Estimated by a model fitted to DFT

orthorhombic Pd3B(110) deposited on cubic Li3Sb(100) by ML-r²SCAN+rVV10 (remark: this method failed a lab check: work of separation) => work of separation 2.15 J/m²
C15 YPt2(110) deposited on fluorite-type PtIn2(110) by ML-r²SCAN+rVV10 => work of separation 2.44 J/m²
C15 ScNi2(110) deposited on fcc Co(110) by ML-r²SCAN+rVV10 => work of separation 4.97 J/m²
Im-3m Nb(110) on Pm-3m Ca3PN(110) by ML-r²SCAN+rVV10 (remark: this method failed a lab check: work of separation) => work of separation 1.49 J/m²